Estimates for ideal, clean interfaces

When a MoP(10-10)/TaN(11-20) [P-62m] stack is calculated with ML-predicted r²SCAN+rVV10, the work of separation is 1.29 J/m².

When a Mo(110)/TaSe3(001) stack is calculated with ML-predicted r²SCAN+rVV10, the work of separation is 2.53 J/m².

We ran ML-predicted r²SCAN+rVV10 on a CuSe2(101)/PbS(100) stack (remark: this method failed a lab check: work of separation) and found that its work of separation is 0.49 J/m².

When P-3m1 Pd3P2S8(0001) on R-3m KYS2(0001) is calculated with ML-predicted r²SCAN+rVV10, the work of separation is 0.31 J/m².

We ran ML-predicted r²SCAN+rVV10 on CuPd(110) in contact with LaInO3(001) (orthorhombic perovskite structure) (remark: this method failed a lab check: a work of adhesion's change between two substrates) and found that its work of separation is 1.58 J/m².

When CuZn(110) in contact with Cu2O(111) (cuprite structure) is calculated with ML-predicted r²SCAN+rVV10 (remark: this method failed a lab check: a work of adhesion's change between two substrates), the work of separation is 1.93 J/m².

We ran ML-predicted r²SCAN+rVV10 on Cmcm CaAg(111) on P63/mmc Ti2GaC(0001) and found that its work of separation is 2.31 J/m².

We ran ML-predicted r²SCAN+rVV10 on a BeTe(100)/BaSnO3(100) stack and found that its work of separation is 2.06 J/m².

When a NdBO3(100)/SrO(100) stack is calculated with ML-predicted r²SCAN+rVV10, the work of separation is 0.81 J/m².

We ran ML-predicted r²SCAN+rVV10 on Zn(0001) in contact with HfGeO4(112) (scheelite structure) (remark: this method failed a lab check: a work of adhesion's change between two substrates) and found that its work of separation is 1.08 J/m².

We ran ML-predicted r²SCAN+rVV10 on a NiSi2(111)/V2AlC(0001) stack and found that its work of separation is 4.04 J/m².

We ran ML-predicted r²SCAN+rVV10 on a PdSe2(001)/LaOF(001) stack and found that its work of separation is 0.48 J/m².

We ran ML-predicted r²SCAN+rVV10 on a CuAu3(110)/Pt3Si(10-1) stack and found that its work of separation is 2.86 J/m².

We ran ML-predicted r²SCAN+rVV10 on a PaAs2(001)/MnTe(10-10) stack (remark: this method failed a lab check: work of separation) and found that its work of separation is 0.66 J/m².

When a ZrPtGe(100)/LaPt2(111) stack is calculated with ML-predicted r²SCAN+rVV10, the work of separation is 3.05 J/m².

We ran ML-predicted r²SCAN+rVV10 on a MoSi2(110)/ThIr5(11-21) stack and found that its work of separation is 4.35 J/m².

We ran ML-predicted r²SCAN+rVV10 on a Pt2Ge(10-10)/ScAlCO(01-12) stack (remark: this method failed a lab check: work of separation) and found that its work of separation is 2.21 J/m².

When a Ca3AsN(110)/Ca3GeO(110) stack is calculated with ML-predicted r²SCAN+rVV10, the work of separation is 2.38 J/m².

When R-3m Bi3Se4(0001) on P63/mmc Re(10-10) is calculated with ML-predicted r²SCAN+rVV10, the work of separation is 2.73 J/m².

We ran ML-predicted r²SCAN+rVV10 on a PrCuS2(001)/Li3Sb(110) stack and found that its work of separation is 0.83 J/m².

When Fm-3m Cu(100) on Fm-3m BaSe(100) is calculated with ML-predicted r²SCAN+rVV10 (remark: this method failed a lab check: work of separation), the work of separation is 0.91 J/m².

When a La2BiO2(101)/perovskite CaSnO3(010) stack is calculated with ML-predicted r²SCAN+rVV10 (remark: this method failed a lab check: work of separation), the work of separation is 1.98 J/m².

When I-42d CuGaSe2(110) on Fm-3m K2O(110) is calculated with ML-predicted r²SCAN+rVV10, the work of separation is 1.33 J/m².

When a TaSi2(10-11)/ErMg(111) stack is calculated with ML-predicted r²SCAN+rVV10, the work of separation is 3.1 J/m².